Predictions of a model fitted to DFT:

When the Sb(0001)/single-layer MoSi$_2$N$_4$ junction is calculated with ML-r2SCAN+rVV10, the unrelaxed work of separation W$_{sep}$ is 0.2 J m-2.
When tetragonal MgAl$_2$Se$_4$ (space group I$\bar{4}$, no. 82) is calculated with ML-r²SCAN, the bulk modulus B is 38 GPa.
When a substitutional Ba impurity at the Cs site (Ba$_\text{Cs}$) in tetragonal Cs$_4$AuSn$_3$ (space group I$\bar{4}$, no. 82) is calculated with ML-r2SCAN+rVV10 with HSE06 band edges (remark: further charges may be stable), the (+/0) defect level above the top of the valence band is 0.8 eV.
When a Se monovacancy (V$_\text{Se}$) in monoclinic Li$_6$SnHg$_3$P$_2$Se$_5$ (space group Cc, no. 9) (at the chemical potential limit most favorable to the defect) is calculated with ML-r2SCAN with HSE06 band edges (remark: further charges may be stable), the formation energy (E$_F$ = E$_g$/2) is 1.2 eV.
When amorphous Si$_{0.78}$Al$_{0.14}$Zr$_{0.08}$O$_{1.93}$ is calculated with ML-r²SCAN (remark: a learned potential made the glass), the dielectric constant κ (static) is 4.7.
When the interface of Si with Si$_{0.0625}$Ge$_{0.9375}$ grown on Si(110) is calculated with ML-HSE06 with spin–orbit coupling (remark: this method failed a lab check), the conduction band offset E$_c$(Si$_{0.0625}$Ge$_{0.9375}$) − E$_c$(Si) is 0.2 eV.
We ran ML-r2SCAN+rVV10 on amorphous La87Zr13 oxide (remark: a learned potential made the glass) and found that its ρ is 6.1 g/cc.
We ran ML-GGA-PBEsol on orthorhombic Ba$_3$Al$_8$Co$_2$ (space group Pmm2, no. 25) and found that its formation energy per atom is -0.2 eV per atom.